the CaHgSe2 (11-20) surface (P3m1, No. 156) (from the bulk band edges) was studied in ML-HSE06, where its valence band maximum below the vacuum level equals 5.44 eV.